Surrogate-model predictions

MnPt (110)/TiGa3 (001)
functional: ML-estimated r2SCAN+rVV10
W_sep: 3.62 J m-2